These calculated values have been blurred a little, so none is exact

According to approximate HSE06, the (In_Si + Coᵢ) complex in elemental silicon (remark: at or just beyond a band edge in HSE06) has an ε(0/+) − E_v of -0.03 eV. According to approximate HSE06, the (Ca_La + N_O) complex in rhombohedral lanthanum aluminium oxide (remark: the host may rearrange around Ca_La–N_O(+1)) has an ε(−/+) − E_v of 1.58 eV. According to approximate HSE06, Zn_In in cubic diindium trioxide (remark: the host may rearrange around Zn_In(+1)) has an ε(0/+) − E_v of 0.59 eV. According to approximate HSE06, the (N_C + S_C) complex in 4H-carborundum (remark: at or just beyond a band edge in HSE06) has an ε(−/0) − E_v of 2.98 eV. At the approximate HSE06 level, the (Ge_Si + P_Si) complex in beta-trisilicon tetranitride shows an ε(−/+) − E_v of 3.84 eV. At the approximate HSE06 level, the (Ga_Al + Nᵢ) complex in aluminium nitride shows an ε(+/2+) − E_v of 1.55 eV. At the approximate HSE06 level, Y_Al in corundum (aluminum(III) oxide) (remark: at or just beyond a band edge in HSE06) shows an ε(−/0) − E_v of 7.61 eV. According to approximate HSE06, the (Ga_Zn + Va_Zn) complex in indium gallium zinc oxide (space group P2/m) (an ordered alloy) (remark: the host may rearrange around Ga_Zn–v_Zn(+2); a lower state of Ga_Zn–v_Zn(+2) may be missing) has an ε(−/2+) − E_v of 0.69 eV. According to approximate HSE06, the (Ge_Si + S_O) complex in quartz (silicon(IV) oxide) (space group P3₂21) (remark: Ge_Si–S_O(+3) may not be converged; the host may rearrange around Ge_Si–S_O(+3)) has an ε(+/3+) − E_v of 0.75 eV. According to approximate HSE06, Y on La's site next to a vacancy of O in hexagonal La2O3 (space group P-3m1) has an ε(2−/0) − E_v of 5.3 eV. According to approximate HSE06, a vacancy of Hf next to a vacancy of O in monoclinic HfO2 (space group P21/c) (remark: the host may rearrange around v_Hf–v_O(+2); a lower state of v_Hf–v_O(+2) may be missing; the host may rearrange around v_Hf–v_O(+1)) has an ε(+/2+) − E_v of 0.22 eV. According to approximate HSE06, Ga_Zr in monoclinic zirconium(IV) oxide (space group P2₁/c) has an ε(−/0) − E_v of 0.84 eV. According to approximate HSE06, the (Ge_Ga + N_O) complex in β-gallium sesquioxide has an ε(+/2+) − E_v of 0.84 eV. According to approximate HSE06, the (As_N + Li_Ga) complex in gallium mononitride (remark: As_N–Li_Ga can rearrange into a lower defect) has an ε(0/+) − E_v of 1.44 eV. At the approximate HSE06 level, the (B_Be + F_O) complex in wurtzite beryllium monoxide (remark: B_Be–F_O can rearrange into a lower defect) shows an ε(−/0) − E_v of 7.82 eV. According to approximate HSE06, the (Sn_Zn + Sn_Zn) complex in zinc monoxide (remark: Sn_Zn–Sn_Zn(+4) may not be converged) has an ε(2+/4+) − E_v of 1.33 eV. According to approximate HSE06, Ga vacancy in zinc-blende GaP (space group F-43m) (remark: v_Ga can rearrange into a lower defect) has an ε(2−/−) − E_v of 0.2 eV. At the approximate HSE06 level, the (Ta_Hf + Va_O) complex in hafnium zirconate (space group Pc) (an ordered alloy) (remark: some electrons of Ta_Hf–v_O(-5) may be the host's own; Ta_Hf–v_O(-5) may not be converged) shows an ε(5−/3−) − E_v of 5.46 eV.